At the ML-r2SCAN+rVV10 with HSE06 band edges level, Sb (0001) on LiF (110) shows an electron barrier of 6.35 eV.
According to ML-r2SCAN+rVV10 with HSE06 band edges, Re(0001) on CaMoO4(112) (scheelite structure) has an electron barrier of 0.74 eV.
At the ML-r2SCAN+rVV10 with HSE06 band edges level, La(111) on LiAlO2(100) (γ-LiAlO2 structure) shows an electron barrier of 1.31 eV.
According to ML-r2SCAN+rVV10 with HSE06 band edges, Al (001) on Al2SiO5 (101) has an electron barrier of 2.31 eV.